Values estimated by a neural network for real and hypothetical materials (not simulated directly)

We ran ML-RPBE on the (01-18) Tl3Bi3PuS8 surface (R-3m) and found that its DFT-RPBE adsorption energy E_ads of H is 0.04 eV.